HgLi4S2Se in P2/m, (10-1) surface | ML-r2SCAN+rVV10 | surface energy σ: 0.4 J m⁻²